Learned estimates of DFT results (not simulated directly).

At the ML-r²SCAN+rVV10 with HSE06 band edges level, monolayer antimonene on W(111) (remark: this method failed a lab check) shows a Schottky barrier height for electrons of 1.14 eV.

At the ML-r2SCAN meta-GGA level, Ca3GaBi6Pd3Rh (P-6m2, #187) shows a Drude plasma frequency of 3.49 eV.